{"formula": "tetragonal cerium(IV) germanate (1 0 0)", "sg": "I4₁/amd, no. 141", "xc": "ML-r²SCAN", "Ead of F using r²SCAN [eV]": 1.53}
{"formula": "Ag", "sg": "Pm-3n", "case": "(110) surface", "xc": "an ML model of the study of adsorption in HSE06 (starting from r2SCAN's structures)", "DFT-HSE06 adsorption energy of atomic chlorine [eV]": -0.78}
{"formula": "orthorhombic InAl₄P₅ (1 1 0)", "sg": "Imm2, no. 44", "xc": "ML-RPBE", "OH adsorption energy (RPBE) [eV]": -0.05}
{"formula": "tetragonal Ir₂ZnSi (2 1 1)", "sg": "P4/mmm, no. 123", "xc": "ML-RPBE", "RPBE-calculated sulfur adsorption energy ΔE_S* [eV]": -1.27}
{"formula": "Hf2ON", "sg": "R-3m", "case": "(10-14) surface", "xc": "ML-r²SCAN", "Ead of O using r²SCAN [eV]": -2.25}
{"formula": "cubic Cu₆CdGeSe₈ (1 1 0)", "sg": "F4̄3m, no. 216", "xc": "an ML model of the study of adsorption in HSE06 (starting from r2SCAN's structures)", "ΔE_ads(OH) at the HSE06 level [eV]": 0.75}
{"formula": "rhombohedral Cu₇Ru₆ (0001)", "sg": "R3̄m, no. 166", "xc": "ML-RPBE", "RPBE-calculated sulfur adsorption energy ΔE_S* [eV]": -1.08}
{"formula": "monoclinic Ti₂W₃C₃ (1 1 1)", "sg": "C2/m, no. 12", "xc": "ML-BEEF-vdW, on RPBE's structures", "energy of adsorption Ead of sulfur at the BEEF-vdW level [eV]": -2.76}
{"formula": "tetragonal ZnAlAsTe (1 0 1)", "sg": "P4̄m2, no. 115", "xc": "ML-r²SCAN", "Ead of H using r²SCAN [eV]": 0.42}
{"formula": "cubic La₃Cu₃Ba (1 1 1)", "sg": "P4₁32, no. 213", "xc": "an ML model of the study of adsorption in HSE06+D4 (starting from r2SCAN's structures)", "adsorption energy of hydrogen from HSE06 with the D4 dispersion correction [eV]": -0.99}
{"formula": "monoclinic Mg₈IrAg₂ (1 0 0)", "sg": "C2/m, no. 12", "xc": "an ML model of the study of adsorption in HSE06 (starting from r2SCAN's structures)", "ΔE_ads(CO) at the HSE06 level [eV]": -0.71}
{"formula": "ZnBe2Se3", "sg": "Cmc21", "case": "(010) surface", "xc": "an ML model of the study of adsorption in HSE06 (starting from r2SCAN+rVV10's structures)", "DFT-HSE06 adsorption energy of atomic oxygen [eV]": 1.50}